Estimates from a network trained on simulations for real and hypothetical materials.

[ML-r2SCAN] CoIr2Al3 (space group P6/mmm): Fermi-level density of states = 0.218 per eV per atom
[ML-r2SCAN] Zn2Co3Ti4 (space group Imm2, orthorhombic): reflectivity at 450 nm = 54.4 %